Surrogate-model predictions

| compound | symmetry | case | theory | remark | result |
|---|---|---|---|---|---|
| diamond cubic Si | - | B_Si substitutional defect paired with one Ag atom in place of a host Si atom at nearest-neighbour distance | surrogate HSE06 | - | binding energy (positive if they attract) (between neutral defects) 0.8 eV |
| zinc-blende ZnS | - | +3 state of interstitial La | ML-r2SCAN | - | diffusion barrier 1.36 eV |
| monoclinic ZrO2 | - | Ge on Zr's site next to Si on Zr's site | surrogate HSE06 | shallow levels aren't counted | (+1/0) level measured from the valence band maximum 0.81 eV |
| cubic GaSb | - | V_Ga-Cr_i complex | surrogate HSE06 | - | pair binding energy at total charge -1 1.61 eV |
| hexagonal La2O3 | P-3m1 | substitutional N on the O site as a nearest neighbour of an extra Cu atom between lattice sites | ML-HSE06 | - | fixed-charge binding energy for N_O(+3) + Cu_i(+2) → N_O–Cu_i(+5) -0.34 eV |
| diamond | - | Cl atom at an interstitial site beside a B atom occupying a C site | surrogate HSE06 | - | defect-pair binding energy for B_C(-1) + Cl_i(0) → B_C–Cl_i(-1) 0.6 eV |
| HfSiO4 | I41/amd | Fe_i carrying total charge +1, zircon-type | ML-estimated HSE06 | - | migration barrier 0.5 eV |
| LaAlO3 | R-3c | interstitial Sb, q = +5, rhombohedral | ML-r2SCAN | - | long-range migration barrier 2.86 eV |